Values estimated by a neural network (not simulated directly):

## ordered PbSe0.25S0.75 in R3m, #160, for T = 300 K
ML-r2SCAN+rVV10 results
isotopically pure κ_ph: 1.26 W/m·K

## Na3Y5PaPbS12 in P4/mmm
ML-r2SCAN+rVV10 results
r2SCAN-BTE orientationally averaged lattice thermal conductivity at 300 K in the isotopically pure limit: 2.71 W/m·K